compound & space group & method & remark & result \\
\hline
RbScZr2SbTe & P4mm, no. 99 & ML-DFT (r2SCAN) & - & estimated Eg 0.00 eV \\
Si0.82Al0.18O0.73N0.79 glass & - & ML-DFT (r2SCAN) & a learned potential made the glass & total dielectric constant (electronic + ionic) 7.03 \\